Surrogate-model predictions

YB-terminated aluminium diboride-type YB2 (11−21)/Ag (111) interface by surrogate r²SCAN+rVV10 (remark: this method has passed no lab check, and failed one on pairs that react) => work of separation 1.83 J/m²
Fd-3m YIr2(110) on Fd-3m PrMg2(111) by surrogate r²SCAN+rVV10 => work of separation 3.5 J/m²
film of PbF2 (111) on ScNbO4 (010) by surrogate r²SCAN+rVV10 => work of separation 0.92 J/m²
film of trigonal SiO2 (10-10) on GdScO3 (110) by surrogate r²SCAN+rVV10 => work of separation 3.17 J/m²
film of TaNi2 (001) on TiSi2 (021) (Cmcm) by surrogate r²SCAN+rVV10 => work of separation 4.16 J/m²
P4bm Ba2TiSi2O8(100) on P-6m2 GaSe(0001) by surrogate r²SCAN+rVV10 => work of separation 0.26 J/m²
film of YN (100) on LiZnN (100) by surrogate r²SCAN+rVV10 => work of separation 2.1 J/m²
film of SrAl4O7 (001) on BiF3 (010) by surrogate r²SCAN+rVV10 => work of separation 1.96 J/m²
film of trigonal La2O3 (0001) on CaI2 (0001) by surrogate r²SCAN+rVV10 => work of separation 0.24 J/m²
film of NiAl (110) on Sn (100) by surrogate r²SCAN+rVV10 => work of separation 1.61 J/m²
Cmcm ZrSi2(010) on P-31c Ti6O(0001) by surrogate r²SCAN+rVV10 => work of separation 5.29 J/m²
film of Ca4Bi2O (001) on NiF2 (100) by surrogate r²SCAN+rVV10 => work of separation 1.02 J/m²
film of Zr5Al3C (10-10) on Ta5B6 (010) by surrogate r²SCAN+rVV10 => work of separation 4.43 J/m²
film of W2C (101) on SrS (100) by surrogate r²SCAN+rVV10 (remark: this method failed a lab check: work of separation) => work of separation 1.23 J/m²
P42/mnm IrO2(100) on Fm-3m Pd(111) by surrogate r²SCAN+rVV10 => work of separation 2.28 J/m²
Cmcm BaPd(111) on R-3m Bi2Te3(0001) by surrogate r²SCAN+rVV10 (remark: this method failed a lab check: work of separation) => work of separation 1.09 J/m²
film of PdCu3 (111) on Pt2Te3 (0001) by surrogate r²SCAN+rVV10 => work of separation 1.5 J/m²
RuAl(110) on GaPO4(01−12) (berlinite structure) by surrogate r²SCAN+rVV10 (remark: this method failed a lab check: a work of adhesion's change between two substrates) => work of separation 1.4 J/m²
Pd(001) on KCl(110) (rock salt structure) by surrogate r²SCAN+rVV10 (remark: this method failed a lab check: a work of adhesion's change between two substrates) => work of separation 0.65 J/m²
tugarinovite-type MoO2 (−101)/Os (0001) interface by surrogate r²SCAN+rVV10 (remark: this method has passed no lab check, and failed one on pairs that react) => work of separation 1.58 J/m²
P4/mmm Ba2Nb5O9(001) on P4/mbm Mo3B2(201) by surrogate r²SCAN+rVV10 => work of separation 1.72 J/m²
film of ThTe (111) on TaIr3 (111) by surrogate r²SCAN+rVV10 => work of separation 3.79 J/m²
film of AuSn4 (010) on BaHBr (001) by surrogate r²SCAN+rVV10 (remark: this method failed a lab check: work of separation) => work of separation 0.3 J/m²
film of Nb5Se4 (110) on Fe (100) by surrogate r²SCAN+rVV10 => work of separation 2.17 J/m²
P-3m1 Ti2O(0001) on P63/mmc Er(0001) by surrogate r²SCAN+rVV10 => work of separation 3.57 J/m²
film of Cu3TaSe4 (110) on SrHfO3 (001) by surrogate r²SCAN+rVV10 => work of separation 0.91 J/m²
film of AlTi4N3 (0001) on ZrH2 (112) by surrogate r²SCAN+rVV10 => work of separation 2.89 J/m²
SiO2 (110) (rutile type)/Co (0001) interface by surrogate r²SCAN+rVV10 (remark: this method failed a lab check: a work of adhesion's change between two substrates) => work of separation 1.16 J/m²
film of PdSe2 (001) on KAuO2 (010) by surrogate r²SCAN+rVV10 => work of separation 0.34 J/m²
film of RbSmO2 (0001) on RbN3 (100) by surrogate r²SCAN+rVV10 => work of separation 0.35 J/m²
Fm-3m Cu(111) on P-3m1 Sm2O2S(01-11) by surrogate r²SCAN+rVV10 (remark: this method failed a lab check: work of separation) => work of separation 0.98 J/m²
film of Ca3SiO (001) on Y6WO12 (01-12) by surrogate r²SCAN+rVV10 => work of separation 1.8 J/m²